ML-r²SCAN with HSE06's shift predicts that amorphous Al81B12Ta7 oxide (remark: a learned potential made the glass; this method failed a lab check) has a predicted Tauc gap of 5.42 eV.

ML-r²SCAN with HSE06's shift predicts that amorphous Ga38S42Se20 (remark: a learned potential made the glass; this method failed a lab check) has a predicted Tauc gap of 2.27 eV.

ML-r²SCAN with HSE06's shift gives non-crystalline In17.4La10.8B6.9Ta3.5O61.4 (remark: a learned potential made the glass; this method failed a lab check) a predicted Tauc gap of 3.85 eV.

ML-r²SCAN with HSE06's shift predicts that non-crystalline indium-germanium-antimony-selenium (50 at.% In, 27 at.% Ge, 13 at.% Sb and 10 at.% Se) (remark: a learned potential made the glass; this method failed a lab check) has a predicted Tauc gap of 0.27 eV.

ML-r²SCAN with HSE06's shift gives non-crystalline Bi17.5Ti17.1Li3.4O62 (remark: a learned potential made the glass; this method failed a lab check) a predicted Tauc gap of 3.62 eV.

ML-r²SCAN with HSE06's shift gives non-crystalline Si27.7Hf5.7O66.7 (remark: a learned potential made the glass; this method failed a lab check) a predicted Tauc gap of 6.50 eV.

ML-r²SCAN with HSE06's shift predicts that amorphous In11As6Ge83 (remark: a learned potential made the glass; this method failed a lab check) has a predicted Tauc gap of 0.33 eV.

ML-r²SCAN with HSE06's shift predicts that amorphous Si50Ca32Y18 oxynitride with 27% N (remark: a learned potential made the glass; this method failed a lab check) has a predicted Tauc gap of 4.86 eV.

ML-r²SCAN with HSE06's shift gives amorphous Hf74Pb16La10 oxide (remark: a learned potential made the glass; this method failed a lab check) a predicted Tauc gap of 4.16 eV.

ML-r²SCAN with HSE06's shift predicts that non-crystalline Zr28.9Sr2.8B2.1Al1O65.2 (remark: a learned potential made the glass; this method failed a lab check) has a predicted Tauc gap of 5.16 eV.

ML-r²SCAN with HSE06's shift gives amorphous Si88Hf6B6 oxynitride with 5% N (remark: a learned potential made the glass; this method failed a lab check) a predicted Tauc gap of 6.28 eV.

ML-r²SCAN with HSE06's shift gives amorphous Ta48Nb34Si18 oxide (remark: a learned potential made the glass; this method failed a lab check) a predicted Tauc gap of 4.44 eV.